* Ge2AgIr8 (space group P-1): ML-DFT-r2SCAN absorptive part of the interband relative permittivity at 0.75 eV 83